crystal  space group  theory  shear elastic modulus [GPa]
Cu2InLiO4  #129  ML-r2SCAN  51